Estimated by a model fitted to DFT

According to surrogate hybrid DFT (HSE06), the Ru_Si–F_i complex in zinc-blende SiGe in F-43m, No. 216 (an ordered alloy) (remark: shallow levels aren't counted) has a transition level above valence band (0/-1) of 0.75 eV.
At the ML-estimated hybrid DFT (HSE06) level, a pair made of a Sn dopant on a Hf site and interstitial vanadium in monoclinic hafnium oxide (remark: shallow levels aren't counted) shows a transition level above valence band (-2/-3) of 5.35 eV.
At the surrogate hybrid DFT (HSE06) level, As on O's site next to Ti on Be's site in wurtzite BeO in P63mc (remark: shallow levels aren't counted) shows a transition level above valence band (+4/+3) of 0.49 eV.
At the ML-hybrid DFT (HSE06) level, the Ti_Ga–V_Ga complex in gallium phosphide (GaP) (remark: shallow levels aren't counted) shows a transition level above valence band (-2/-3) of 1.86 eV.
According to ML-predicted hybrid DFT (HSE06), Mn on Ga's site next to interstitial O in wurtzite GaN in P63mc (remark: shallow levels aren't counted) has a transition level above valence band (+1/0) of 0.79 eV.
At the surrogate hybrid DFT (HSE06) level, I on Si's site next to Mg on Si's site in 4H-SiC in P63mc (remark: shallow levels aren't counted) shows a transition level above valence band (-1/-2) of 3.11 eV.
At the surrogate hybrid DFT (HSE06) level, the Ag_Al–V_Al complex in α-alumina (remark: shallow levels aren't counted) shows a transition level above valence band (-3/-4) of 2.67 eV.
According to estimated hybrid DFT (HSE06), a pair made of a Be dopant on a La site and interstitial vanadium in hexagonal lanthanum oxide (remark: shallow levels aren't counted) has a transition level above valence band (+1/0) of 3.43 eV.